Formula & Method & Remark & E$_{form}$ [eV per atom] \\
\hline
amorphous Ni49Si48Mg3 oxynitride with 64% N & ML-r²SCAN+rVV10 & a learned potential made the glass & -1.28 \\